Surrogate-model predictions

ML-predicted HSE06 gives the Al_{Hf}-Cu_{Hf} associate in orthorhombic hafnium(IV) oxide (HfO₂) (Pca2₁) a complex binding energy (> 0 is attractive) for Al_{Hf}⁰ + Cu_{Hf}⁰ → (Al_{Hf}–Cu_{Hf})⁰ of 1.27 eV.